Surrogate-model predictions for possibly hypothetical materials

Calculations on monoclinic NaCuVF7 in C2/c, #15 with ML-HSE06 yield an estimated band gap of 3.2 eV. Calculations on rhombohedral LiLaSe2 in R-3m, #166 with ML-HSE06 yield an estimated band gap of 2.5 eV. With ML-HSE06, we obtain for Ce3Zr5O16 in C222 an estimated band gap of 3.6 eV. Calculations on K3Na(SeS)(CO3) in P3 with ML-GW (G0W0 from HSE06) yield an estimated band gap of 4.7 eV.